Neural-network predictions for known or invented materials (not first-principles results):

When AlVSiO5(201) [Pnma] is calculated with ML-r2SCAN meta-GGA, the IP is 5.32 eV. We ran ML-r2SCAN+rVV10 on the (0001) surface of TlScSe2 [R-3m] and found that its IP is 3.92 eV. We ran ML-r2SCAN meta-GGA on the (100) surface of BaMg2N2 [I4/mcm] and found that its IP is 2.48 eV. When the (11-1) surface of ZnAlNOF6 [C2/m] is calculated with ML-r2SCAN meta-GGA, the IP is 7.96 eV. When C2H3O7PU(010) [P21/c] is calculated with ML-r2SCAN meta-GGA, the IP is 7.26 eV. We ran ML-r2SCAN+rVV10 on Rb2BiPuTe4(310) [P2/m] and found that its IP is 4.20 eV. When RbCs2YV2O8(0001) [P-3m1] is calculated with ML-r2SCAN meta-GGA, the IP is 5.85 eV. We ran ML-r2SCAN+rVV10 on CdBe3O4(102) [I-42m] and found that its IP is 6.34 eV. When the (31-1) surface of K2Li3Ag3Te4 [P2/c] is calculated with ML-r2SCAN meta-GGA, the IP is 4.31 eV. When the (001) surface of TiO2 [P21/m] is calculated with ML-r2SCAN+D4, the IP is 8.08 eV. We ran ML-r2SCAN+rVV10 on AgZnSbSe3(110) [C2221] and found that its IP is 5.58 eV. We ran ML-r2SCAN meta-GGA on NaPbB5O10(010) [P21/c] and found that its IP is 6.60 eV. When the (100) surface of (B3P4H16)(BF4) [P21/m] is calculated with ML-r2SCAN+rVV10, the IP is 7.13 eV. When the (01-12) surface of Ca2Y2ZrSc2Ni5O15 [R3] is calculated with ML-r2SCAN+U, the IP is 4.87 eV. We ran ML-r2SCAN+U on Mg8V5O16(01-1) [P1] and found that its IP is 3.41 eV. When Mg2VO4Cl(100) [Pbcm] is calculated with ML-r2SCAN meta-GGA, the IP is 7.95 eV.